Within ML-r²SCAN, spinel Lu2MgSe4(100) is found to have an ionization potential (IP) of 5.88 eV.
Within ML-r²SCAN+rVV10, the (011) surface of Fr2SnO2 (P-1) is found to have an ionization potential (IP) of 2.69 eV.
Within ML-r²SCAN+rVV10, Hg2ZnTe3(101) (Imm2, orthorhombic) is found to have an ionization potential (IP) of 5.26 eV.
Within ML-r²SCAN, the (010) surface plane of scandium arsenate (ScAsO4) (P2/c, monoclinic) is found to have an ionization potential (IP) of 8.14 eV.
NaSr4Ru3O12(010) (P2_1/c, monoclinic) was studied in ML-r²SCAN+rVV10, where its ionization potential (IP) equals 4.89 eV.
Sr12P3H2Se6I3Br2(-111) (P-1, triclinic) was studied in ML-r²SCAN, where its ionization potential (IP) equals 4.21 eV.
Within ML-r²SCAN, the (100) surface plane of arsenopyrite (iron arsenic sulfide) is found to have an ionization potential (IP) of 5.27 eV.
The (211) surface of Al2GeSe (I-42d) was studied in ML-r²SCAN+rVV10, where its ionization potential (IP) equals 5.04 eV.
The (150) surface of BaCoO2Cl (Cmcm) was studied in ML-r²SCAN, where its ionization potential (IP) equals 4.39 eV.
Within ML-r²SCAN, TiSn6O8(111) (F-43m, cubic) is found to have an ionization potential (IP) of 5.09 eV.
Within ML-r²SCAN+rVV10, the (11-20) surface of NaZnF3 (R3c) is found to have an ionization potential (IP) of 7.88 eV.
The (02-27) surface of CaAuTiNbO6 (R3) was studied in ML-r²SCAN, where its ionization potential (IP) equals 5.94 eV.